# Predictions of a model fitted to DFT for real and hypothetical materials

compound  symmetry  system  theory  remark  result
B impurity in Al at T = 650 K  -  -  ML-r²SCAN  -  grain boundary segregation free energy -0.80 eV
tungsten diselenide (0001) (P63/mmc) on top of strontium oxide (100) (Fm-3m)  -  -  ML-r²SCAN+rVV10 with HSE06 band edges  -  valence-band edge of the film above that of the substrate 0.13 eV
interface of Al0.75Ga0.25As with aluminum phosphide on GaAs(001)  -  -  ML-HSE06 + spin-orbit coupling  this method failed a lab check  conduction-band edge of the second layer above that of the first layer -0.57 eV
Mo2O  P-31m  -  ML-r²SCAN  without LO-TO splitting  top zone-centre optical mode 528 cm^-1
TiPt8 on c-BN(001)  -  -  ML-r²SCAN with HSE06 band edges  this method failed a lab check  n-SBH 3.53 eV
melt-quenched amorphous As0.23S0.77  -  -  an ML model of a learned potential  -  mass density ρ_m 2.53 g/cc
Al6In3Rh3Se12S8  R-3m  -  ML-PBEsol + spin-orbit coupling  -  resistivity ρ at 300 K 114 micro-ohm cm
Na7Cu7P7PtS29  I-4  at 300 K  ML-r²SCAN  -  lattice thermal conductivity κ_pure of isotopically pure material 0.49 W m-1 K-1
interface of Al0.5Ga0.5P with germanium on InP(001)  -  -  ML-HSE06 + spin-orbit coupling  this method failed a lab check  valence-band edge of the first layer above that of the second layer -0.99 eV
LuHS3(10-2) surface  P21  -  ML-r²SCAN+rVV10  -  surface formation energy 0.37 J m-2
CsVS3  P-1  -  ML-r²SCAN+rVV10  -  ΔH_f -1.21 eV per atom
bilayer GeNI  -  -  ML-r²SCAN+rVV10  this method failed a lab check  work of adhesion (W_ad) 0.238 J m-2
Ho2GeNi  Amm2  neutral nickel vacancy, Ni-rich  ML-r²SCAN  -  formation energy 0.78 eV
Al2ZnCrFeC2  P4/mmm  -  ML-r²SCAN  -  predicted energy gap 0.00 eV
VZnSb2  C2/m  -  ML-r²SCAN+rVV10  -  ΔH_f -0.11 eV per atom
amorphous Ge18Ga6Te46S30  -  -  ML-r²SCAN+rVV10  a learned potential made the glass  material density 4.54 g/cc
Bi2TiO5  Cmc21  -  ML-r²SCAN+rVV10  -  predicted energy gap 3.08 eV
platinum ditelluride/single-layer WSi2N4 contact  -  -  ML-r²SCAN+rVV10  -  work of separation without relaxation 0.28 J m-2
Ti3B4  Immm  -  ML-r²SCAN  -  orientation-averaged linear expansion coefficient α(300 K) 5.5 ppm/°C
BaY2Ga6(11-26) surface  P6/mmm  -  ML-r²SCAN  -  electron work function 3.58 eV
Y2ZrNi9  R-3m  -  ML-r²SCAN  -  modulus of rigidity 66 GPa
crystalline HfZrN2 on a zirconia substrate  -  -  ML-r²SCAN  a learned potential made the glass  ideal work of separation with unrelaxed surfaces 2.41 J m-2
Be4CdC2  Cmcm  neutral carbon vacancy, C-rich  ML-r²SCAN  -  formation energy 1.98 eV
ThPtCoH2  P63/mmc  (11-24) surface  ML-r²SCAN  -  electron work function 3.69 eV